Calculated results with some random noise added

We ran approximate HSE06 on B on Mg's site next to Ti on Mg's site in rock-salt MgO (remark: B_Mg–Ti_Mg(-2) has rearranged away from the named sites; the host may rearrange around B_Mg–Ti_Mg(-2); some electrons of B_Mg–Ti_Mg(-2) may be the host's own; B_Mg–Ti_Mg can rearrange into a lower defect; some electrons of B_Mg(-2) may be the host's own) and found that its pair binding energy (B_Mg(-2) + Ti_Mg(0) → B_Mg–Ti_Mg(-2)) is 1.04 eV.
When the H_i-H_i complex in hexagonal La2O3 [P-3m1] is calculated with approximate HSE06, the position of the +2/0 level above the VBM is 2.97 eV.
We ran approximate HSE06 on substitutional La on the Zr sublattice next to a La atom occupying a Zr site in Hf0.5Zr0.5O2 in hafnia's polar orthorhombic form, with Hf and Zr in alternate (001) planes (remark: La_Zr–La_Zr(+1) has rearranged away from the named sites; the host may rearrange around La_Zr–La_Zr(+1); a lower state of La_Zr–La_Zr(+1) may be missing; La_Zr–La_Zr(0) has rearranged away from the named sites; the host may rearrange around La_Zr–La_Zr(0)) and found that its transition level below conduction band (+1/0) is 4.21 eV.
We ran approximate HSE06 on the F_O-P_Si complex in zircon (ZrSiO4) (remark: the host may rearrange around F_O(-1)) and found that its binding energy (attraction positive) for F_O(-1) + P_Si(+1) → F_O–P_Si(0) is 1.88 eV.
We ran approximate HSE06 on boron on the gallium site paired with iron replacing a gallium atom in wurtzite GaN [P63mc] and found that its binding energy (positive if they attract) (B_Ga(0) + Fe_Ga(0) → B_Ga–Fe_Ga(0)) is -0.02 eV.
When the S_As-Se_As complex in zinc-blende GaAs is calculated with approximate HSE06 (remark: the host may rearrange around S_As–Se_As(0)), the thermodynamic charge transition level (+2/0) from the valence band is 1.15 eV.
When the first-neighbour pair formed by Ti at a site normally held by Al and substitutional Si on the Al site in α-Al2O3 is calculated with approximate HSE06, the E(+2/+1) − E_VBM is 3.8 eV.
We ran approximate r2SCAN on interstitial Mn atoms carrying total charge +2 in Sc2O3 [Ia-3] (bixbyite, unpaired electrons: 5) and found that its migration barrier (in all three dimensions) is 1.3 eV.